ZrAl2Ge3Se3 (space group R-3m, #166) by ML-r²SCAN => r2SCAN-calculated ε_inf 10.1